Machine-learning estimates, not calculations

1. P2$_{1}$/m ZrTe$_{3}$(10-1) on a F-43m GaAs(110) substrate: ML-predicted r²SCAN+rVV10 (remark: this method failed a lab check: work of separation) work of separation 0.71 J/m²
2. Pnma YCrO$_{3}$(001) on a Pnma YScO$_{3}$(001) substrate: ML-predicted r²SCAN+rVV10 work of separation 3.7 J/m²
3. Cmc2$_{1}$ WP$_{2}$(010) on a Cmcm InI(001) substrate: ML-predicted r²SCAN+rVV10 (remark: this method failed a lab check: work of separation) work of separation 0.39 J/m²
4. I4/mcm Ba$_{3}$SiO$_{5}$(001) on a Fd-3m La$_{2}$Sn$_{2}$O$_{7}$(100) substrate: ML-predicted r²SCAN+rVV10 work of separation 2.4 J/m²
5. WSi$_{2}$(001)–Zr(0001) interface: ML-predicted r²SCAN+rVV10 (remark: this method has passed no lab check, and failed one on pairs that react) work of separation 4.28 J/m²
6. P-3m1 PdTe$_{2}$(0001) on a R-3m KTbS$_{2}$(0001) substrate: ML-predicted r²SCAN+rVV10 (remark: this method failed a lab check: work of separation) work of separation 0.33 J/m²
7. I4/mmm Hf$_{3}$Te$_{2}$(001) on a Pnma Sr$_{3}$GeO(010) substrate: ML-predicted r²SCAN+rVV10 (remark: this method failed a lab check: work of separation) work of separation 0.71 J/m²
8. P4/mbm YB$_{4}$(100) on a P6/mmm ThNi$_{2}$(10-11) substrate: ML-predicted r²SCAN+rVV10 work of separation 2.67 J/m²
9. Pcca BiGaO$_{3}$(001) on a Pm-3m TlCl(100) substrate: ML-predicted r²SCAN+rVV10 work of separation 0.34 J/m²
10. Re-terminated ReB$_{2}$(0001)–Os(0001) interface: ML-predicted r²SCAN+rVV10 (remark: this method has passed no lab check, and failed one on pairs that react) work of separation 6.7 J/m²
11. P-31c Ti$_{6}$O(0001) on an I4/mcm Nb$_{5}$Ge$_{3}$(110) substrate: ML-predicted r²SCAN+rVV10 work of separation 4.43 J/m²
12. Cmcm BaPd(010) on a R-3m CuAlO$_{2}$(01-12) substrate: ML-predicted r²SCAN+rVV10 (remark: this method failed a lab check: work of separation) work of separation 0.77 J/m²
13. I4/mcm CoSn$_{2}$(101) on an I4/mmm Ba$_{2}$ZnN$_{2}$(001) substrate: ML-predicted r²SCAN+rVV10 (remark: this method failed a lab check: work of separation) work of separation 0.99 J/m²
14. P6$_{3}$/mmc AuSn(0001) on a P-3m1 SiTe$_{2}$(0001) substrate: ML-predicted r²SCAN+rVV10 work of separation 1.09 J/m²
15. P63mc MoN(10-10) on Im-3m Cr(100): ML-predicted r²SCAN+rVV10 work of separation 3.87 J/m²
16. Fm-3m Al(110) on Fm-3m La(110): ML-predicted r²SCAN+rVV10 work of separation 2.31 J/m²
17. Fm-3m LaH$_{2}$(110) on a Fm-3m MgO(100) substrate: ML-predicted r²SCAN+rVV10 (remark: this method failed a lab check: work of separation) work of separation 0.68 J/m²
18. Fm-3m BaTe(100) on an I-4 ZnGa$_{2}$Se$_{4}$(001) substrate: ML-predicted r²SCAN+rVV10 work of separation 0.79 J/m²
19. Im-3m Ta(100) on P42/mnm SnO2(100): ML-predicted r²SCAN+rVV10 (remark: this method failed a lab check: work of separation) work of separation 4.1 J/m²
20. Fm-3m NaI(100) on a P4/nmm LaOF(001) substrate: ML-predicted r²SCAN+rVV10 work of separation 0.61 J/m²
21. Fm-3m Co2FeAl(100) on Pm-3m HoTl(100): ML-predicted r²SCAN+rVV10 work of separation 3.69 J/m²
22. P6$_{3}$/mmc Be(0001) on a P4$_{2}$/mbc SeO$_{2}$(100) substrate: ML-predicted r²SCAN+rVV10 (remark: this method failed a lab check: work of separation) work of separation 1.44 J/m²
23. Fd-3m ScNi$_{2}$(100) on a Fm-3m Yb(111) substrate: ML-predicted r²SCAN+rVV10 work of separation 2.66 J/m²
24. Cmc2$_{1}$ SrBi$_{2}$Ta$_{2}$O$_{9}$(100) on a Pm-3m PbTiO$_{3}$(100) substrate: ML-predicted r²SCAN+rVV10 work of separation 1.63 J/m²
25. P-31m Ta$_{2}$N(0001) on a R-3c Al$_{2}$O$_{3}$(01-12) substrate: ML-predicted r²SCAN+rVV10 (remark: this method failed a lab check: work of separation) work of separation 2.52 J/m²
26. OsO$_{2}$(110)–Pd(001) interface: ML-predicted r²SCAN+rVV10 (remark: this method has passed no lab check, and failed one on pairs that react) work of separation 2.06 J/m²
27. P-3m1 Ti$_{2}$O(01-11) on an I4$_{1}$/amd Sn(100) substrate: ML-predicted r²SCAN+rVV10 work of separation 2.12 J/m²
28. P6$_{3}$/mcm Sc$_{5}$Ge$_{3}$(10-10) on a F-43m AlAs(110) substrate: ML-predicted r²SCAN+rVV10 (remark: this method failed a lab check: work of separation) work of separation 2.06 J/m²
29. Fm-3m Ir(100) on an I4$_{1}$md TaAs(101) substrate: ML-predicted r²SCAN+rVV10 work of separation 4.97 J/m²
30. P6$_{3}$/mmc TiSe(10-10) on a R-3m MgAl$_{2}$Se$_{4}$(0001) substrate: ML-predicted r²SCAN+rVV10 (remark: this method failed a lab check: work of separation) work of separation 0.22 J/m²
31. Fm-3m Ag(110) on Pnma PdSi(111): ML-predicted r²SCAN+rVV10 work of separation 2.15 J/m²
32. Pnnm Pd$_{2}$B(110) on a R-3 CaPdF$_{6}$(01-12) substrate: ML-predicted r²SCAN+rVV10 (remark: this method failed a lab check: work of separation) work of separation 1.12 J/m²